a-In12Sn12Te27Se49 (at.%) by ML-r2SCAN+rVV10 (remark: a learned potential made the glass) → Young's modulus 22.9 GPa
Ni73Ba8P19 metallic glass (at.%) by ML-r2SCAN (remark: a learned potential made the glass; the modulus is about 15% above a fully relaxed glass's) → Young's modulus 86 GPa
a-La18As39Te25Se18 (at.%) by ML-r2SCAN+rVV10 (remark: a learned potential made the glass) → Young's modulus 28.6 GPa
a-Si0.6La0.24B0.16O0.23N1.05 by ML-r2SCAN+rVV10 (remark: a learned potential made the glass) → Young's modulus 141 GPa
a-B19C76N5 (at.%) by ML-r2SCAN (remark: a learned potential made the glass; the modulus is about 15% above a fully relaxed glass's) → Young's modulus 218 GPa
a-SnO2–HfO2 (66 mol% SnO2, 34 mol% HfO2) by ML-r2SCAN+rVV10 (remark: a learned potential made the glass) → Young's modulus 135 GPa
amorphous Hf64Zr26Ga10 oxide by ML-r2SCAN+rVV10 (remark: a learned potential made the glass) → Young's modulus 144 GPa
a-Ta2O5–Nb2O5–TiO2 (68.8 mol% Ta2O5, 14.7 mol% Nb2O5, 16.5 mol% TiO2) by ML-r2SCAN+rVV10 (remark: a learned potential made the glass) → Young's modulus 89 GPa